ML-HSE06 hybrid DFT gives TaSb7Se13 (space group No. 160) a predicted bandgap of 0.59 eV.